Surrogate-model predictions

At the estimated HSE06 level, a K–In defect pair (K_Hf–In_Hf) in baddeleyite-type hafnium oxide (remark: shallow levels aren't counted) shows a transition level above valence band (-1/-2) of 1.28 eV.